Surrogate-model predictions

{"compound": "orthorhombic Pt2Ge3(201)/tetragonal Sr4As2O(001)", "method": "ML-predicted r2SCAN+rVV10", "remark": "this method failed a lab check: work of separation", "separation work [J m-2]": 1.26}
{"compound": "hexagonal La(0001)/orthorhombic MoO3(100)", "method": "ML-predicted r2SCAN+rVV10", "remark": "this method failed a lab check: work of separation", "separation work [J m-2]": 5.14}
{"compound": "P4/mmm MnPd(001) on Fm-3m Co2MnSi(110)", "method": "ML-predicted r2SCAN+rVV10", "separation work [J m-2]": 3.8}
{"compound": "P-3m1 Sb2Te(0001) on I4/mmm WSi2(001)", "method": "ML-predicted r2SCAN+rVV10", "separation work [J m-2]": 1}
{"compound": "Im-3m W(110) on Pna21 ZnGeN2(010)", "method": "ML-predicted r2SCAN+rVV10", "remark": "this method failed a lab check: work of separation", "separation work [J m-2]": 3.27}
{"compound": "cubic NiMnSb(100)/cubic KCl(100)", "method": "ML-predicted r2SCAN+rVV10", "remark": "this method failed a lab check: work of separation", "separation work [J m-2]": 0.46}
{"compound": "Fm-3m Cu(100) on Fm-3m Pb(111)", "method": "ML-predicted r2SCAN+rVV10", "separation work [J m-2]": 1.98}
{"compound": "cubic RhSi(100)/orthorhombic Ba2ZnAs2(110)", "method": "ML-predicted r2SCAN+rVV10", "remark": "this method failed a lab check: work of separation", "separation work [J m-2]": 1.19}
{"compound": "TaN(10-11) [P-6m2]/PuBr3-type DyCl3(010)", "method": "ML-predicted r2SCAN+rVV10", "remark": "this method failed a lab check: work of separation", "separation work [J m-2]": 1.25}
{"compound": "tetragonal MoO2(100)/C15 YRh2(110)", "method": "ML-predicted r2SCAN+rVV10", "separation work [J m-2]": 2.83}
{"compound": "cubic FeCo(110)/hexagonal La10Si8O3(10-10)", "method": "ML-predicted r2SCAN+rVV10", "separation work [J m-2]": 2.95}
{"compound": "tetragonal ThOTe(001)/rhombohedral LiCoO2(10-14)", "method": "ML-predicted r2SCAN+rVV10", "separation work [J m-2]": 0.51}
{"compound": "orthorhombic HfSi(110)/orthorhombic antiperovskite Ba3GeO(010)", "method": "ML-predicted r2SCAN+rVV10", "remark": "this method failed a lab check: work of separation", "separation work [J m-2]": 1.57}
{"compound": "γ′-Cu3Al(021)/L21 Co2FeAl(111)", "method": "ML-predicted r2SCAN+rVV10", "separation work [J m-2]": 3.9}
{"compound": "cubic PtAl(110)/tetragonal SrNb4O6(001)", "method": "ML-predicted r2SCAN+rVV10", "separation work [J m-2]": 2.06}
{"compound": "Pm-3m FeNi3(100) on Im-3 IrP3(100)", "method": "ML-predicted r2SCAN+rVV10", "remark": "this method failed a lab check: work of separation", "separation work [J m-2]": 3.99}